Approximate values from a learned model for real and hypothetical materials (not first-principles results)

Ac3 Li1 O9 Ru2 (R$\bar{3}$m, #166) / ML-r²SCAN / ΔE$_{f}$: -2.60 eV atom⁻¹
Mn5N (P-1) / ML-r²SCAN / ΔE$_{f}$: -0.23 eV atom⁻¹